# Output of a DFT surrogate for possibly hypothetical materials (not first-principles results)

With ML-r2SCAN with HSE06 band edges, we obtain for Al incorporated on the Sn sublattice (Al_Sn) in Be2SnSiAs4 (I-4, No. 82) (remark: further charges may be stable) a (0/−) acceptor level above the valence band of 0.03 eV.
Calculations on the (110) surface of Na2SO2(BiO3) (Cmcm) (from the bulk band edges) with ML-hybrid DFT (HSE06) yield an E_vac − E_VBM of 5.80 eV.
Calculations on SrPd9Bi3 (Cm, No. 8) with ML-DFT (r2SCAN) yield a plasma energy ħω_p of 2.93 eV.
With ML-DFT (r2SCAN), we obtain for LiRh4Zn2In (P4/mmm, No. 123) a plasma energy ħω_p of 6.40 eV.